Learned estimates of DFT results for known or invented materials (not simulated directly).

We ran ML-r2SCAN with HSE06 band edges on a Nb3Rh/Ge(111) Schottky contact (remark: this method failed a lab check) and found that its Ec − EF at the interface is 0.5 eV.